Ba3RaNa12Zn2O12 (Cmmm, #65); ML-r²SCAN+U, with HSE06's ε∞; εs 14.4
molybdenum(110)/boron phosphide (110) (zinc blende structure); ML-r²SCAN+rVV10 with HSE06 band edges; n-type Schottky barrier 1.27 eV
NiPdAl3(0001) surface (P3m1, #156); an ML model of the study of adsorption in HSE06 (starting from r²SCAN's structures); HSE06 adsorption energy of OH -1.25 eV
La2MoO6 (I4_1/acd, #142), oxygen-site nitrogen, at the chemical potential limit most favorable to the defect; ML-r²SCAN with HSE06 band edges (remark: further charges may be stable); midgap formation energy 2.14 eV
a-Ti4Ge9Te55S32 (at.%); ML-r²SCAN+rVV10 (remark: a learned potential made the glass); mass density ρm 4.62 g/cm^3
NaTiF6 (Pnma, #62); ML-HSE06 hybrid DFT; ε∞ 2.15
tantalum(110)/aluminum phosphate (10−12) (berlinite structure); ML-r²SCAN+rVV10 (remark: this method failed a lab check); work of separation 1.47 J/m^2
La5V2O12 (C2, #5); ML-r²SCAN+U and HSE06; ε∞ 4.33
Sc2NiPtSb2 (Pm), Sc on Pt's site; ML-HSE06 hybrid DFT (remark: further charges may be stable); trap level Et − Ev (0/+) 0.16 eV
Pt2Au4Ge (I4/mmm); ML-r2SCAN meta-GGA; bulk modulus B0 163 GPa
amorphous Ge33Sb27Te40; ML-r²SCAN+rVV10 (remark: a learned potential made the glass); mass density ρm 5.70 g/cm^3
crystalline Hf3Ti–a-Al2O3 interface; ML-r2SCAN meta-GGA (remark: a learned potential made the glass; this method failed a lab check); effective work function (EWF) 3.59 eV
iridium(001)/boron arsenide (110) (zinc blende structure); ML-r²SCAN+rVV10 with HSE06 band edges; n-type Schottky barrier 1.56 eV
MgAs4(100)/strontium bromide (001); ML-r²SCAN+rVV10 (remark: this method failed a lab check); work of separation 0.41 J/m^2
chromium monogermanide on 4H-SiC(000-1); ML-r2SCAN meta-GGA; interfacial energy 2.21 J/m^2
LaMg2(110) on tetragonal lead titanate (210); ML-r²SCAN+rVV10 with HSE06 band edges (remark: this method failed a lab check); n-type Schottky barrier 0.26 eV